ML-r2SCAN meta-GGA gives BaSiRuP2 (I-4m2, no. 119) a spin polarisation at Fermi level of 7 %.

ML-r2SCAN meta-GGA predicts that MnZn5 (P-3m1) has a spin polarisation at Fermi level of -19 %.

ML-r2SCAN meta-GGA gives Cr3Mn5 (Cmmm) a spin polarisation at Fermi level of 14 %.

ML-r2SCAN meta-GGA gives the Fe-Au-In compound Fe12Au3In (Cm, no. 8) a spin polarisation at Fermi level of -49 %.